Surrogate-model predictions

Crystal	Functional	Remark	Result
Ga(010) deposited on Ti-ended 211 MAX-structured Ti2GaC(0001)	estimated r2SCAN+rVV10	this method has passed no lab check, and failed one on pairs that react	interfacial cleavage energy 3.8 J m-2
Fd-3m YIr2(110) on P21/c SrNb2O6(010)	estimated r2SCAN+rVV10	this method failed a lab check: work of separation	work of separation (WoS) 1.7 J m-2
TiAl(101) deposited on orthorhombic perovskite-structured NaTaO3(120)	estimated r2SCAN+rVV10	this method failed a lab check: a work of adhesion's change between two substrates	interfacial cleavage energy 1.6 J m-2
Ta5Ge3(101)/LaPd3(111) junction	estimated r2SCAN+rVV10	-	work of separation (WoS) 3 J m-2
Fd-3m YIr2(100) on P-6m2 TaN(10-11)	estimated r2SCAN+rVV10	-	work of separation (WoS) 4 J m-2
Pm-3n Nb3Pt(110) on P-4m2 CdZnTe2(100) [zincblende (110)]	estimated r2SCAN+rVV10	this method failed a lab check: work of separation	work of separation (WoS) 2.2 J m-2
BaS3(101)/PbI2(0001) [4H polytype] junction	estimated r2SCAN+rVV10	-	work of separation (WoS) 0.2 J m-2
YB12(100)/LaBi(100) junction	estimated r2SCAN+rVV10	-	work of separation (WoS) 1.6 J m-2
tetragonal YSi2(103)/Sr2TiO4(001) junction	estimated r2SCAN+rVV10	this method failed a lab check: work of separation	work of separation (WoS) 0.9 J m-2
RuB2(001)/Bi2MoO6(100) junction	estimated r2SCAN+rVV10	this method failed a lab check: work of separation	work of separation (WoS) 1.8 J m-2
LaNi2(110)/ferroelectric orthorhombic ZrO2(110) junction	estimated r2SCAN+rVV10	this method failed a lab check: work of separation	work of separation (WoS) 2.2 J m-2
P4/mmm FePt(101) on Fm-3m InTe(100)	estimated r2SCAN+rVV10	-	work of separation (WoS) 1.4 J m-2